Predictions of a model fitted to DFT for real and hypothetical materials

compound, space group, method, remark, result
lead manganese iron bromide Pb8MnFe2Br24, "P21/c, monoclinic", ML-r²SCAN+U shifted to the HSE06 gap, -, direct optical absorption onset E_onset at 1 μm⁻¹ 2.2 eV
CaAu2Zn10 intermetallic, "Fmmm, orthorhombic", ML-DFT (r2SCAN), "probably metallic, and in good metals electrons carry most of the heat", "κ_ph,min 0.66 W/(m K)"